Estimates, from a fitted model

# ML-estimated band gap energy [electron-volts]; ML-estimated Young's modulus [GPa]; ML-estimated highest phonon frequency ω_max [cm⁻¹]; ML-estimated Debye temperature [K]
Sn0.93Mn0.07O2, 3.62 257 790 546
Zn12Si17(B4O29)2, 6.31 150 1272 581
As4GeHg2Si, 0.40 80 400 231
SmGaO3, 4.94 232 684 513
Sc4GaInS9, 2.16 84 404 344
SmTa7O19 (P-6c2), 4.22 123 937 320
Zr2N2O (P63/mmc), 3.04 255 719 554
LiMg0.95Cd0.05P, 2.16 99 386 538
La7NiSn6PO22, 2.61 108 833 344
BaHf0.94Zr0.06S3, 1.97 94 426 276
Cs2BiAgI0.2Br5.8, 2.17 22.9 178 135
Bi0.97Tb0.03I3 (R-3), 1.81 18.4 155 107
TlSbBa2S6, 2.07 41.9 396 203
Ag1.9Li0.1WO4 (Fd-3m), 3.27 31.1 926 172
H2ZnSiS4, 4.22 42.2 1772 306
PrErO4, 3.88 206 654 415
Na0.75Li0.25F, 11.20 77 339 510
DyLa2Cl0.3Br0.7O4, 5.12 108 598 320
Bi4Ge0.4Si2.6O12, 4.33 115 984 362
Ca3AlAs3, 1.43 78 349 317
Be3Ge3BAs6P, 1.31 140 711 431
BN0.98S0.02, 5.77 509 1299 1459
ZnSb2, 0.62 63 208 233
Ag1.6Ba6Sn5.4S16, 1.92 49.6 361 218